Surrogate-model predictions

Task: estimate the estimated r2SCAN+rVV10 result for cubic NiAl(110) on top of tetragonal Co₂B(211).
Answer: work of interfacial separation 4.08 J/m²

Task: estimate the estimated r2SCAN+rVV10 result for hexagonal Zr₃Al₃C₅(0001) on top of hexagonal MoSe₂(0001) (remark: this method failed a lab check: work of separation).
Answer: work of interfacial separation 1.5 J/m²

Q: What does estimated r2SCAN+rVV10 give for rhombohedral Y₆WO₁₂(01-12) on top of cubic NaF(100)?
A: The work of interfacial separation is 0.74 J/m².

Task: estimate the estimated r2SCAN+rVV10 result for B2 TmTl(100) on top of wurtzite-stannite Cu₂MgSiS₄(010) (remark: this method failed a lab check: work of separation).
Answer: work of interfacial separation 1.95 J/m²

Q: What does estimated r2SCAN+rVV10 give for MgCu2-type ScNi₂(110) on top of hexagonal SrPd₅(0001)?
A: The work of interfacial separation is 4.35 J/m².

Task: estimate the estimated r2SCAN+rVV10 result for orthorhombic BiTi₈O₇(010) on top of rhombohedral RhF₃(10-14) (remark: this method failed a lab check: work of separation).
Answer: work of interfacial separation 3.25 J/m²

Q: What does estimated r2SCAN+rVV10 give for hexagonal Sr(10-10) on top of rhombohedral SbI₃(0001) (remark: this method failed a lab check: work of separation)?
A: The work of interfacial separation is 1.6 J/m².

Task: estimate the estimated r2SCAN+rVV10 result for cubic ZrN(100) on top of tetragonal MnGa(001).
Answer: work of interfacial separation 2.25 J/m²